These calculated values have been blurred a little, so none is exact

- β-Ga2O3, C atom occupying an O site next to Zr substituting for Ga: approximate HSE06 charge-neutral pair binding energy -0.13 eV
- cubic Y2O3 (Ia-3), Al_Y-Ca_Y pair: approximate HSE06 (remark: the host may rearrange around Al_Y–Ca_Y(+1)) energy lowering upon pairing, Al_Y(+2) + Ca_Y(-1) → Al_Y–Ca_Y(+1) 0.78 eV
- 4H-SiC (P63mc), F occupying one C site and the Be_Si substitutional defect on neighbouring sites: approximate HSE06 energy released by the reaction Be_Si(-2) + F_C(+3) → Be_Si–F_C(+1) 4.3 eV
- α-quartz SiO2, nearest-neighbor pair of an O vacancy and a Ge atom occupying a Si site: approximate HSE06 (remark: Ge_Si–v_O(+2) may not be converged) charge-conserving binding energy for Ge_Si(0) + v_O(+2) → Ge_Si–v_O(+2) 0.18 eV